These notes report only estimates from a machine-learned model of what the named methods would give, not calculations or measurements. Some random noise has been added.

Result for nitrogen at the oxygen position next to a carbon interstitial (N_O–C_i) in zinc monoxide, ML-estimated HSE06 level, binding energy Eb for neutral pair from neutral constituents (energy released on pairing): about 3.0 eV.
The ML-estimated HSE06 number for the binding energy (positive if they attract) (between neutral defects) of a pair made of substitutional Ca and substitutional O in diamond cubic silicon is 3.6 eV.
The binding energy (positive if they attract) (between neutral defects) obtained with ML-estimated HSE06 for the (Ga_Sc + Cu_i) complex in C-type Sc2O3 is about 1.4 eV.
ML-estimated HSE06 puts the binding energy (neutral defects, > 0 is attractive) for F_N–O_N in hexagonal BN at 2.6 eV.
In ML-estimated r2SCAN, the relaxed separation work (lower of the values for leaving the impurity on the film or on the substrate) associated with the CoAl(110)/WSi-terminated W5Si3-type W5Si3(110) junction incorporating 9.7 N atoms per square nanometre (remark: not checked against measurements) is about 2.2 J/m^2.
Next is Au(111) on pseudobrookite-type Ta3N5(011) with B at a coverage of 0.33 ML between them (remark: this method failed its lab check), where ML-estimated r2SCAN+rVV10 puts the relaxed film-substrate work of separation at about 1.30 J/m^2.
Note on one C atom in an interstitial position at the junction of AuSn (relaxed from COD 1510301) and Si(001) (remark: an idealized interface): segregation energy with ML-estimated r2SCAN is -1.3 eV.
We consider the Al_i defect where ZrIr2 (relaxed from COD 1522490) meets SiGe(001) (remark: an idealized interface), for which the ML-estimated r2SCAN best-site segregation energy (interface minus semiconductor interior) is about -3.85 eV.
The binding energy of the complex (positive if bound) for neutral pair from neutral constituents obtained with ML-estimated HSE06 for a substitutional bismuth impurity at the oxygen site next to a niobium interstitial defect in hafnon (HfSiO4) is 4.78 eV.
Within the ML-estimated r2SCAN approximation, the relaxed adhesion energy (work per area to split the interface, minimized over which surface keeps the impurity) for Ag(111) on Al2O3(0001) (corundum type) with H impurities at 7.3e14 cm⁻² between them (remark: not checked against measurements) takes the value 0.18 J/m^2.
With exchange and correlation described by ML-estimated HSE06, the binding energy (positive if they attract) (between neutral defects) for Zn at an interstitial site neighboring Mo at an interstitial site (Zn_i–Mo_i) in GaSb (gallium antimonide) is about 0.94 eV.
Note that the ML-estimated HSE06 E_bind (neutral defects, isolated defects minus complex) for Cd on Si's site next to interstitial Co in zinc-blende SiGe (F-43m, an ordered alloy) is about 1.4 eV.
In the case of a single Fe interstitial sitting between the Hf (hcp) film and the Ge(110) surface (remark: an idealized interface), the segregation energy (minimum dopant energy over interface sites minus its energy within the semiconductor) from ML-estimated r2SCAN is -2.8 eV.
We report the ML-estimated HSE06 E_bind for neutral defects (energy cost of separating the pair) for F on Ge's site next to In on Si's site in zinc-blende SiGe (F-43m, an ordered alloy) as about 2.1 eV.
The ML-estimated HSE06 value of the binding energy of the complex (positive = bound) for neutral defects for a Ni dopant on a Si site next to a Re dopant on a Ge site (Ni_Si–Re_Ge) in zinc-blende Si0.5Ge0.5 (an ordered alloy) is about 0.88 eV.
Note on the Mo interstitial at the interface between Au3Zn and Si(111) (remark: an idealized interface): dopant segregation energy (positive if the dopant prefers the semiconductor interior to every interface site) with ML-estimated r2SCAN is about -0.9 eV.
With the ML-estimated r2SCAN functional, the work of separation after relaxation for the Rh(111)/calcite-type CaCO3(10-14) junction incorporating 6.2e14 Si atoms per square centimetre (remark: not checked against measurements) works out to 0.03 J/m^2.
As for the Ag(001)/fluorite-type BaF2(111) junction incorporating 2.0e14 atoms/cm² of Zr (remark: this method failed a lab check: a work of adhesion's change between two substrates), the work of adhesion (energy per area to part the interface into relaxed surfaces, leaving the impurity where the energy is lower) with ML-estimated r2SCAN+rVV10 comes out at 1.1 J/m^2.
